ML-r2SCAN with spin–orbit coupling predicts that C<sub>12</sub>H<sub>12</sub>IPS (P-1) has a spin-splitting parameter α of the valence band of 0.0000 eV Å.